Estimated by a model fitted to DFT

- GaP, mobile interstitial Co carrying total charge +1, zinc-blende: ML-r2SCAN migration energy 0.64 eV
- ZB GaAs, nearest-neighbour pair of Cu at a site normally held by Ga and an extra Ni atom between lattice sites: surrogate HSE06 binding energy, neutral complex from neutral partners 1.25 eV
- rock-salt MgO, Be-on-Mg substitution and the Nb-on-Mg substitution side by side: ML-predicted HSE06 (remark: shallow levels aren't counted) ε(0/-1) − E_V 5.98 eV
- rutile GeO2 [P42/mnm], first-neighbour pair formed by the S_O substitutional defect and an interstitial Li atom: ML-predicted HSE06 (remark: shallow levels aren't counted) location of ε(+3/+1) above the valence band edge 0.58 eV
- 3C-SiC [F-43m], nearest-neighbour configuration of C occupying one Si site and Ti occupying one C site: ML-predicted HSE06 (remark: shallow levels aren't counted) ε(+1/0) referenced to the valence band edge 1.15 eV
- quartz (SiO2) [P3221], Al on Si's site next to Ba on Si's site: ML-HSE06 fixed-charge binding energy (q = -1) 1.11 eV
- bulk 2H-WSe2, first-neighbour pair formed by Ga at a site normally held by Se and C occupying one Se site: ML-predicted HSE06 (remark: shallow levels aren't counted) transition level above valence band (0/-1) 0.6 eV
- beta-Si3N4 [P63/m], Br substituting for N directly beside Zr at a site normally held by Si: ML-HSE06 binding energy (positive if they attract) (Br_N(+2) + Zr_Si(0) → Br_N–Zr_Si(+2)) 0.46 eV
- HfZrO4 [Pc], arsenic at a hafnium site paired with sodium substituting for zirconium, an ordered alloy: ML-estimated HSE06 (remark: shallow levels aren't counted) transition level below conduction band (-2/-4) 1.66 eV
- silicon, Zn occupying one Si site as a nearest neighbour of a single N interstitial: ML-predicted HSE06 energy lowering upon pairing, Zn_Si(-1) + N_i(0) → Zn_Si–N_i(-1) 1.57 eV
- zinc-blende InP [F-43m], lanthanum substituting for indium beside gallium on the indium site: ML-estimated HSE06 binding energy of the neutral pair 0.09 eV
- wurtzite AlN, complex of the Re-on-Al substitution and one As atom in place of a host N atom at nearest-neighbour separation: estimated HSE06 binding energy (positive if they attract) (As_N(0) + Re_Al(+2) → As_N–Re_Al(+2)) 0.85 eV